{"formula": "La2O2(CN2) (lanthanum dioxymonocyanamide)", "sg": "No. 164", "case": "300 K", "xc": "ML-r2SCAN meta-GGA", "median free path (heat carriers) [nm]": 23.8}